Estimated by a model fitted to DFT

At the ML-predicted r2SCAN+rVV10 level, the tetragonal WSi2(110)/triclinic Bi4O7(010) interface (remark: this method failed a lab check: work of separation) shows a work per unit area to separate the interface into two free surfaces of 1.15 J m-2. At the ML-predicted r2SCAN+rVV10 level, P6/mmm ThNi2(10-10) on P21/m ZrTe3(001) shows a work per unit area to separate the interface into two free surfaces of 2.25 J m-2. According to ML-predicted r2SCAN+rVV10, the monoclinic Nb2Se(100)/hexagonal Hf5Al3N(10-10) interface has a work per unit area to separate the interface into two free surfaces of 2.49 J m-2. According to ML-predicted r2SCAN+rVV10, the hexagonal Ta2GaC(0001)/tetragonal InBi(102) interface has a work per unit area to separate the interface into two free surfaces of 2.33 J m-2.